Surrogate-model predictions

compound	system	method	result
sinoite (Si2N2O)	nearest-neighbour configuration of a single Hf atom replacing Si and substitutional Te on the O site	ML-estimated HSE06	binding energy (positive if they attract) (Fermi level at mid-gap) 0.58 eV
rutile GeO2	N_O-Na_i complex	estimated HSE06	binding energy evaluated at mid-gap 0.27 eV
bulk 2H-MoS2	Li_Mo-Co_i pair	ML-predicted HSE06	binding energy of the neutral pair 2.17 eV
β-Si3N4	one Al atom in place of a host Si atom as a nearest neighbour of Na at an interstitial site	ML-HSE06	complex binding energy with E_F at the valence band's top 0.17 eV
monoclinic HfO2	sodium on the hafnium site beside calcium on the hafnium site	ML-estimated HSE06	binding energy with the Fermi level at the conduction band's bottom -1.16 eV
hafnon, HfSiO4	Cl on O's site next to Sr on Si's site	ML-HSE06	binding energy of the 0 complex 1.52 eV
diamond (C)	Pt_C-K_i complex	ML-predicted HSE06	charge-neutral pair binding energy 4.27 eV
tetragonal SrTiO3	extra, interstitial potassium atom beside an iron interstitial	surrogate HSE06	association energy for Fe_i(+1) + K_i(+1) → Fe_i–K_i(+2) -0.06 eV
B1 MgO	Zn_Mg-Be_i complex	ML-HSE06	energy lowering upon pairing, Zn_Mg(-1) + Be_i(0) → Zn_Mg–Be_i(-1) 0.88 eV
Hf0.5Zr0.5O2 in hafnia's polar orthorhombic form, with Hf and Zr in alternate (001) planes	boron substituting for zirconium next to an extra, interstitial nitrogen atom	ML-estimated HSE06	equilibrium binding energy at the host's own trapped hole's level 2.74 eV
bixbyite Y2O3	carbon replacing an oxygen atom next to chlorine in place of one oxygen atom	ML-estimated HSE06	fixed-charge binding energy (q = 0) 0.72 eV
4H-SiC	Na_i interstitial beside a Sn_C substitution	ML-estimated HSE06	fixed-charge binding energy for Sn_C(+1) + Na_i(+1) → Sn_C–Na_i(+2) 0.02 eV
wurtzite BeO	complex of Ca at a Be site and Li at a Be site	ML-predicted HSE06	charge-neutral pair binding energy 0.62 eV
wurtzite AlN	Be replacing an Al atom next to Sc in place of one Al atom	ML-predicted HSE06	binding energy (positive if they attract) (Be_Al(0) + Sc_Al(0) → Be_Al–Sc_Al(0)) 0.12 eV
monoclinic ZrO2	N on O's site next to a vacancy of Zr	estimated HSE06	binding energy (positive if they attract) (Fermi level at the host's own trapped hole's level) 3.8 eV
zinc-blende BAs	substitutional Mn on the B site next to Ba on the B sublattice	ML-estimated HSE06	binding energy (positive if they attract) (Ba_B(+1) + Mn_B(0) → Ba_B–Mn_B(+1)) 0.43 eV